cubic HfW2 (100) grown on bcc Rb (100) by ML-r2SCAN+rVV10 (remark: this method failed a lab check) => separation work 1.23 J/m²
interface of ZnxCd1−xSe (x = 0.3125) with CdS1−xSex (x = 0.375), strained to Ge (110) by ML-HSE06 with spin–orbit coupling (remark: this method failed a lab check) => valence band step from the second layer to the first layer 0.34 eV
BaSc2S4 [Pnma], v_S migration, ion charge: -2, path: the easiest by ML-r2SCAN on a learned potential's paths => Em 1.08 eV
Ti5MnFe6 [Immm], (011) surface by ML-r2SCAN => surface energy 2.44 J/m²
amorphous silicon scandium yttrium lanthanum oxide (Si0.54Sc0.26Y0.13La0.07O1.77) by ML-r2SCAN (remark: a learned potential made the glass) => energy of formation -3.29 eV per atom
LaPd5 on GaAs(001) by ML-r2SCAN with HSE06 band edges (remark: this method failed a lab check) => Ec − EF at the interface 0.68 eV
ZnBe2Te3 [I-4m2] by ML-r2SCAN => r2SCAN high-frequency relative permittivity 7.14
LiCrP2S6 [C2/c] by ML-r2SCAN and r2SCAN+rVV10 => low-frequency dielectric constant 9.1
Ca2ZnO2BrCl [I4mm] by ML-r2SCAN => electron effective mass 0.42 m_e
Mg4SnGe [P4/mmm] by ML-r2SCAN => hole effective mass 0.306 m_e
HoSeBr [Pmmn], sulfur interstitial by an ML model of the study of a defect (r2SCAN+rVV10, against HSE06's band edges) (remark: further charges may be stable) => mid-gap defect formation energy in the most favourable chemical-potential limit 1.61 eV
Ga2O3 [R-3c], (11-20)-oriented surface by an ML model of the study of adsorption in HSE06+D4 (starting from r2SCAN's structures) => adsorption energy of hydrogen from HSE06 with the D4 dispersion correction -0.11 eV